a-Si₀.₈₇Ti₀.₀₇La₀.₀₆O₁.₉₇ / ML-DFT (r2SCAN) (remark: a learned potential made the glass) / estimated electronic gap counting tail states: 3.85 eV
MoCr₂ intermetallic (space group No. 139), (103) facet / ML-DFT (r2SCAN) / γ_surf: 2.80 J/m^2
Na₅Al₁₀Nb₃V₂N₂₀ (space group No. 4) / ML-SCAN / ΔE_f: -1.23 eV per atom
MnSiAs6O14 (space group Pa-3) / ML-r²SCAN+U+rVV10 / static dielectric constant ε_0: 8.6
Sb(0001)/MgAl₂O₄(001) interface / ML-r²SCAN+rVV10 with HSE06 band edges / Schottky barrier to the conduction band: 3.76 eV
Fe(110)/Sr-terminated SrVO₃(001) interface / ML-r²SCAN+rVV10 (remark: this method failed a lab check) / ideal work of separation: 1.31 J/m^2
Ba₀.₉Lu₀.₁O₁.₀₅ on a Ge₇Sn substrate / ML-r²SCAN with hybrid band edges (remark: a learned potential made the glass; this method failed a lab check) / ΔE_c (barrier for electrons): 2.08 eV
BGa3O6 (space group P-1), Ga and B on each other's sites, charge: 0 / ML-DFT (r2SCAN) / antisite pair formation energy (nearby sites): 0.59 eV
bilayer Y2PdI2 / ML-r²SCAN+rVV10 (remark: this method failed a lab check) / W_sep: 0.240 J/m^2
KGaBr4 (space group Pmmn), at 300 K / ML-r²SCAN+rVV10 / lattice contribution to thermal conductivity in the isotopically pure limit: 0.34 W/mK
two-layer CuTe₂Br slab / ML-r²SCAN+rVV10 (remark: this method failed a lab check) / W_sep: 0.314 J/m^2
scandium palladium germanide (Sc₅PdGe₃) (space group No. 193), (112̄0) facet / ML-DFT (PBEsol) / work function Φ: 3.86 eV
a-Ti₀.₄₄La₀.₃₂Nb₀.₂₄O₁.₉₆ / ML-r²SCAN with HSE06's shift (remark: a learned potential made the glass; this method failed a lab check) / estimated Tauc gap: 4.35 eV
monolayer TiS3 on Al(111) / ML-r²SCAN+rVV10 / unrelaxed W_sep: 1.41 J/m^2
ScTa2Tl2Pd4O12 (space group R32) / ML-DFT (r2SCAN) / bulk modulus: 126 GPa
Sc₃TiNb₂AgTe₈ (space group No. 123) / ML-r²SCAN+rVV10 / bulk modulus: 68 GPa